Machine-learned estimates follow: all values approximate what the named method would give, and none is a calculation or measurement. Some random noise has been added.

For CeO2 (Fm-3m) with La occupying one Ce site sitting right next to N on the O sublattice, the binding energy (separated minus paired, all defects neutral) expected from ML-predicted HSE06 is -0.2 eV.
The table lists the ML-predicted HSE06 binding energy (drop in energy from two distant neutral defects to one neutral pair) for the nearest-neighbour pair of an extra Hf atom between lattice sites and Cr occupying one Ge site in Ge as 2.5 eV.
Property: segregation energy (dopant energy at the best interface site minus that inside the semiconductor); system: an extra Au atom between lattice sites at the plane of contact between Li and Ge(111) (remark: an idealized interface); ML-predicted r2SCAN value: about -3.3 eV.
Within ML-predicted r2SCAN, the impurity-modified work of separation for the Re(0001)/baddeleyite-type ZrO2(-111) stack with Cl at an areal density of 5.3 nm^-2 between the layers (remark: not checked against measurements) comes to 0.15 J/m².
For the pair binding energy for a complex of Ca on the Ti sublattice and the P-on-Ti substitution at nearest-neighbour separation in anatase TiO2 (remark: all defects neutral), the ML-predicted HSE06 value is about 3.4 eV.
Q: What is the ML-predicted r2SCAN segregation energy for substitutional In located at the Ge(110)/TiN (rock salt) boundary (remark: an idealized interface)? A: -0.8 eV.
Note on a cluster of one S and three Sb substituted next to a vacancy in Ge (Fd-3m): total binding energy (energy released on assembling the neutral cluster from isolated neutral defects) with ML-predicted HSE06 is 6.6 eV.
Question: For a single P vacancy directly beside a single N atom replacing P in zinc-blende GaP, what is the association energy (energy released on pairing, with all species neutral) in ML-predicted HSE06? Answer: 0.5 eV.
The short answer is that the ML-predicted HSE06 complex binding energy (sum of the two neutral formation energies minus that of the neutral pair) for the 1NN complex of interstitial O with substitutional La on the Si site in Si is 1.1 eV.
